Estimates from a network trained on simulations.

* B5Fe3Mn5O19Rh (No. 156): ML-r2SCAN+U elastic constant C13 111 GPa